Surrogate-model predictions

| Compound | Symmetry | Case | Theory | Binding energy (positive if they attract) (Na_Hf(-3) + Y_Hf(-1) → Na_Hf–Y_Hf(-4)) [eV] |
|---|---|---|---|---|
| polar orthorhombic hafnium(IV) oxide | No. 29 | complex formed by yttrium substituting for hafnium and sodium substituting for hafnium | ML-estimated HSE06 | -0.42 |